Properties predicted by machine learning for possibly hypothetical materials (not first-principles results)

orthorhombic Na2PtO2(001)/tetragonal CuAlS2(110) stack / ML-r2SCAN+rVV10 (remark: this method failed a lab check) / W_sep: 0.47 J m-2
cubic InP(110)/orthorhombic CsS(101) stack / ML-r2SCAN+rVV10 (remark: this method failed a lab check) / W_sep: 0.48 J m-2
Fm-3m Au(111) on R-3 Ba2BiSbO6(10-11) / ML-r2SCAN+rVV10 (remark: this method failed a lab check) / W_sep: 0.65 J m-2
cubic ZrRu(100)/cubic LaNi2(111) stack / ML-r2SCAN+rVV10 (remark: this method failed a lab check) / W_sep: 3.61 J m-2
tetragonal CaHI(001)/cubic Si(111) stack / ML-r2SCAN+rVV10 (remark: this method failed a lab check) / W_sep: 0.36 J m-2
Pnma SrGd2O4(001) on R-3m GeSb2Te4(0001) / ML-r2SCAN+rVV10 (remark: this method failed a lab check) / W_sep: 0.37 J m-2
cubic Ir(111)/α-CaF2(110) stack / ML-r2SCAN+rVV10 (remark: this method failed a lab check) / W_sep: 0.63 J m-2
tetragonal SnF4(001)/rhombohedral CaPdF6(01-12) stack / ML-r2SCAN+rVV10 (remark: this method failed a lab check) / W_sep: 0.46 J m-2
chalcopyrite CuInTe2(110)/CsCl-type HoRh(110) stack / ML-r2SCAN+rVV10 (remark: this method failed a lab check) / W_sep: 1.89 J m-2
cubic InAs(110)/SiO2(100) [I-42d] stack, fit 2 / ML-r2SCAN+rVV10 (remark: this method failed a lab check) / W_sep: 1.49 J m-2
Fd-3m CoAl2O4(110) on Pnma Ca3SiO(100) / ML-r2SCAN+rVV10 (remark: this method failed a lab check) / W_sep: 1.72 J m-2
orthorhombic HfSi2(010)/rhombohedral NdAlO3(01-12) stack / ML-r2SCAN+rVV10 (remark: this method failed a lab check) / W_sep: 2.02 J m-2